Within ML-r²SCAN, Sc6Zn6Te9WO45 (space group Cc) (remark: without LO-TO splitting) is found to have a highest-frequency Γ mode without LO–TO splitting of 827 cm^-1.
Ti5CrRh4 (space group #123) was studied in ML-r²SCAN, where its plasma frequency equals 3.9 eV.
AuCuMgSiTe4 (space group #7) was studied in ML-r²SCAN, where its high-frequency dielectric constant ε∞ (r2SCAN) equals 10.
GaRuSe (space group #14) was studied in ML-r2SCAN+rVV10, where its G equals 75 GPa.
P-31m CaSb2O6(10-11) on Fm-3m ZrO2(111) was studied in ML-r2SCAN+rVV10 with HSE06 band edges, where its band offset VBM(film) − VBM(substrate) equals -0.8 eV.
Sr2LaV3O9 (space group C2/m) was studied in ML-r2SCAN+U, where its effective mass of holes equals 2.9 m_0.
Within ML-HSE, Li2InBS4 (space group #2) is found to have an optical dielectric constant of 4.5.
Within ML-r²SCAN, Cs3RbF4 (space group #65) is found to have an effective mass of electrons of 0.5 m_0.
monolayer InSe on TiSe2 was studied in ML-r2SCAN+rVV10, where its rigid work of separation equals 0.2 J m-2.
Within ML-r2SCAN+rVV10, non-crystalline Se46Sb29Sn13Ni12 (remark: a learned potential made the glass) is found to have a formation energy per atom of -0.2 eV/atom.
SeGe3 (space group #115) was studied in ML-r²SCAN, where its orientation-averaged linear expansion coefficient α(300 K) equals 8 ppm/°C.
Within ML-r²SCAN, the Hf3Ti/Al2O3 interface (remark: a learned potential made the glass; this method failed a lab check) is found to have an EWF of 3.7 eV.
Within ML-HSE06+SOC, the In0.625Ga0.375As0.5625P0.4375/GaAsSb (81.25% Sb) heterojunction, strained to InP (001) (remark: this method failed a lab check) is found to have a band offset CBM(second layer) − CBM(first layer) of 0.5 eV.
Within ML-r2SCAN with HSE06 band edges, the HfPd3/GaN (0001) contact (remark: this method failed a lab check) is found to have an n-type Schottky barrier of 1.1 eV.
amorphous Zn82W10Ag8 oxide was studied in ML-r²SCAN (remark: a learned potential made the glass), where its dielectric constant κ (static) equals 15.
the Tc3Rh/HfO2 interface was studied in ML-r²SCAN (remark: a learned potential made the glass), where its unrelaxed work of adhesion equals 2.3 J m-2.
Within ML-r²SCAN, Sc16Ta6Mo3N13 (space group #21) is found to have a ΔHf of -1.4 eV/atom.
Within ML-r²SCAN, the Os3Ni/SiO2 interface (remark: a learned potential made the glass) is found to have an unrelaxed work of adhesion of 0.8 J m-2.
Os2N (space group #194) was studied in ML-r²SCAN, where its compression modulus equals 367 GPa.
A vacant Se site (Va_Se) in BeAl2Se4 (space group #82) (in the growth that favours it most) was studied in ML-r2SCAN+rVV10 with HSE06 band edges (remark: further charges may be stable), where its defect formation energy with EF halfway between the VBM and CBM equals 2.2 eV.
Within ML-r2SCAN with hybrid band edges, amorphous Cd0.9Mg0.1O1 on Ga2AsSb (remark: a learned potential made the glass; this method failed a lab check) is found to have a conduction-edge offset (barrier for electrons) of -0.7 eV.
Within ML-r²SCAN, MgScSe2 (space group #164) is found to have a compression modulus of 73 GPa.
Within ML-r²SCAN, the (021) surface plane of CaCd2Te3 (space group #9) is found to have a surface energy per unit area of 0.3 J m-2.
the SiGe (96.875% Ge)/Hg0.25Zn0.1875Mg0.5625S heterojunction, strained to ZnS0.75Te0.25 (001) was studied in ML-HSE06+SOC (remark: this method failed a lab check), where its band offset VBM(first layer) − VBM(second layer) equals 2.2 eV.
Within ML-r2SCAN+U, Sr3Co2TeO9 (space group #12) is found to have an effective mass of holes of 2.1 m_0.
non-crystalline Se54As17Si15W14 was studied in ML-r2SCAN with HSE06's shift (remark: a learned potential made the glass; this method failed a lab check), where its estimated E_Tauc equals 1.8 eV.
The (001) surface plane of ScGa3S6 (space group #11) (from the bulk band edges) was studied in ML-HSE, where its ionization potential (IP) equals 6.7 eV.
Within ML-r²SCAN, SrNb2O6 (space group #162) is found to have an effective mass of holes of 2.5 m_0.
Within ML-r2SCAN+rVV10, amorphous Ag33S45Te22 (remark: a learned potential made the glass) is found to have a formation energy per atom of 0.0 eV/atom.
Within ML-r2SCAN+D3, non-crystalline Se84As10Ge6 (remark: a learned potential made the glass) is found to have a formation energy per atom of 0.0 eV/atom.
N replacing O (N_O) in TiNb3O6 (space group #148) (in the growth that favours it most) was studied in ML-r2SCAN with HSE06 band edges (remark: further charges may be stable), where its defect formation energy with EF halfway between the VBM and CBM equals 0.9 eV.
Within ML-r2SCAN+rVV10 with HSE06 band edges, CaHI (001) [P4/nmm] deposited on C (111) [Fd-3m], fit 2 is found to have a band offset VBM(film) − VBM(substrate) of 0.0 eV.